{"formula": "AuPO4 (gold(III) phosphate)", "sg": "No. 15", "case": "(110)-oriented surface", "xc": "ML-r²SCAN+rVV10", "surface energy per unit area [J/m2]": 0.8}
{"formula": "calcium rhodium boride Ca2Rh6B", "sg": "No. 225", "case": "(100)-oriented surface", "xc": "ML-PBEsol", "surface energy per unit area [J/m2]": 1.9}